Task: estimate the ML-r²SCAN+rVV10 result for Be8Si3Ge9O32 (#186).
Answer: energy of formation -2.4 eV per atom

Task: estimate the ML-r2SCAN result for U2Co8P7S12 (#58).
Answer: plasma frequency 0.9 eV

Q: What does ML-r²SCAN+rVV10 give for the (110) surface of Y2GeTe4 (C2/m)?
A: The ionization potential is 5.2 eV.

Q: What does ML-HSE06+D3 give for ZnCd3Te4 (I-42m)?
A: The estimated band gap is 1.7 eV.

Task: estimate the ML-r2SCAN result for the Pt impurity in HCP Co at T = 900 K.
Answer: free energy of segregation to grain boundaries -0.2 eV

Q: What does ML-r2SCAN give for HfMg8Ti3Bi4O24 (#2)?
A: The shear modulus is 73 GPa.

Q: What does an ML model of the study of a defect (r²SCAN, against HSE06's band edges) give for Au on Sb's site in CdZnSbAs (P212121) (remark: further charges may be stable)?
A: The defect's formation energy in mid-gap, under the growth that favours it is 1.3 eV.

Q: What does ML-r²SCAN+U give for YVO3 (#51)?
A: The estimated band gap is 1.1 eV.

Task: estimate the ML-r²SCAN+rVV10 result for Ti2Ni3Bi3 (#44).
Answer: estimated band gap 0.0 eV

Q: What does ML-HSE06 with spin–orbit coupling give for the InxGa1−xAs (x = 0.4375)–In0.125Al0.875As0.25P0.75 heterointerface on AlSb(001) (remark: this method failed a lab check)?
A: The electron barrier from the first layer into the second is 0.6 eV.

Q: What does ML-r²SCAN+U and HSE06 give for MnV4NiO11 (#58)?
A: The static permittivity is 15.

Q: What does ML-r2SCAN give for Zr3Ni/amorphous alumina (remark: a learned potential made the glass)?
A: The unrelaxed work of separation is 3.5 J/m².

Q: What does ML-HSE06 with spin–orbit coupling give for the GaP1−xSbx (x = 0.1875)–Zn0.9375Mg0.0625S0.3125Se0.6875 heterointerface on Si0.75Ge0.25(001) (remark: this method failed a lab check)?
A: The hole barrier from the first layer into the second is 1.0 eV.

Task: estimate the ML-r²SCAN on a learned potential's paths result for Co diffusion via vacancies in NaCo6C7 (#166) (path: the easiest).
Answer: migration barrier 1.8 eV

Q: What does ML-HSE06 give for BaOs(PO4)2 (#12)?
A: The estimated band gap is 2.1 eV.

Q: What does ML-r2SCAN give for Y4Ga2Ge6Pt9Rh (#123)?
A: The bulk modulus is 153 GPa.

Q: What does ML-r²SCAN with HSE06 band edges give for the C49-TiSi2–zinc oxide (000-1) interface (remark: this method failed a lab check)?
A: The electron barrier is 0.3 eV.

Task: estimate the ML-r2SCAN result for ScNb3O6 (#193) (at 300 K).
Answer: isotopically pure lattice thermal conductivity 30 W/(m K)

Task: estimate the ML-r2SCAN result for BiAsSe3 (#143) (remark: without LO-TO splitting).
Answer: top optical phonon 253 cm⁻¹

Task: estimate the ML-HSE06 result for Cu6Zn3Y4S12 (R3).
Answer: electronic permittivity 6.5

Q: What does ML-r²SCAN+rVV10 give for Fm-3m AgCl(100) on R-3c Al2O3(0001) (remark: this method failed a lab check)?
A: The work of separation is 1.1 J/m².

Task: estimate the ML-r²SCAN+rVV10 result for TlV2AuCl16 (#56).
Answer: estimated band gap 1.2 eV

Q: What does ML-r²SCAN with HSE06 band edges give for the N vacancy in Sr3GaN3 (#14) (in the growth that favours it most) (remark: further charges may be stable)?
A: The formation energy with Fermi level in mid gap is 0.7 eV.

Q: What does ML-r²SCAN+rVV10 with HSE06 band edges give for the 1L-phosphorene/Pt3Sn (111) interface (remark: this method failed a lab check)?
A: The electron barrier is 0.4 eV.